Estimates, from a fitted model

Columns: ML-estimated bulk modulus K [gigapascals]; ML-estimated melting point T_m [K]; ML-estimated highest phonon frequency [cm⁻¹]; ML-estimated Young's modulus [GPa]
Pd0.78W0.22: 228 1741 222 249
CoTaO4: 199 2003 883 257
Al2Pt0.3O2.7: 220 2124 844 296
Sn4TeS3: 35.8 979 234 44.5
Br2Ga: 12.3 534 324 16.6
Zr2O: 164 2393 432 220
Si4Y: 92 1282 465 131
Ga1.3B0.7O3: 157 1545 1317 203